Machine-learning estimates (not first-principles results).

Formula & Symmetry & Method & Result \\
\hline
Hg2Mn3O8 & C2/m & ML-r2SCAN+U & estimated bandgap 1.42 eV \\
MgGeAs$_2$(110) (I$\bar{4}$2d)/Mg$_2$Sn(111) (Fm$\bar{3}$m) heterojunction & - & ML-r2SCAN+rVV10 with HSE06 band edges & E$_v$(film) - E$_v$(substrate) -0.90 eV \\